# Estimates from a network trained on simulations for real and hypothetical materials

Task: estimate the ML-r2SCAN+rVV10 result for (Ta₂O₅)₀.₄₄₆(Al₂O₃)₀.₂₀₇(SiO₂)₀.₃₄₇ glass (remark: a learned potential made the glass).
Answer: mass density ρ_m 5.6 g/cm³

Q: What does ML-r2SCAN+rVV10 give for (Ta₂O₅)₀.₂₉₇(Sc₂O₃)₀.₂₆₆(HfO₂)₀.₄₃₈ glass (remark: a learned potential made the glass)?
A: The mass density ρ_m is 7.3 g/cm³.

Task: estimate the ML-r2SCAN+rVV10 result for (ZrO₂)₀.₆₇₅(Nb₂O₅)₀.₃₂₅ glass (remark: a learned potential made the glass).
Answer: mass density ρ_m 5.0 g/cm³

Task: estimate the ML-r2SCAN+rVV10 result for amorphous Ge43Nb38Al19 oxynitride with 13% N (remark: a learned potential made the glass).
Answer: mass density ρ_m 4.2 g/cm³